Machine-learning estimates for real and hypothetical materials:

Calculations on PdAu₂Cl₈ (No. 14) (for T = 300 K) with ML-DFT-r2SCAN yield a median free path of the heat carriers of 16.6 nm.
With ML-r2SCAN+U, we obtain for Sr₂Ni₃F₁₀ (No. 12) (for T = 300 K) a median free path of the heat carriers of 4.9 nm.
Calculations on Sc₂Ta₃TiTlO₁₃ (No. 13) (for T = 300 K) with ML-DFT-r2SCAN yield a median free path of the heat carriers of 4.4 nm.
With ML-DFT-r2SCAN, we obtain for MgTlCrS4 (Imma) (at 300 K) a median free path of the heat carriers of 97 nm.
With ML-r2SCAN+U, we obtain for WMoO6 (P-1) (at 300 K) a median free path of the heat carriers of 11.4 nm.
With ML-r2SCAN+U, we obtain for NaFeCl₃ (No. 63) (for T = 300 K) a median free path of the heat carriers of 5.4 nm.
Calculations on Ba₂MnSi₂O₇ (No. 15) (for T = 300 K) with ML-r2SCAN+U yield a median free path of the heat carriers of 32.7 nm.
Calculations on Cs₂RbIn₁₅S₂₄ (No. 166) (for T = 300 K) with ML-DFT-r2SCAN yield a median free path of the heat carriers of 11.0 nm.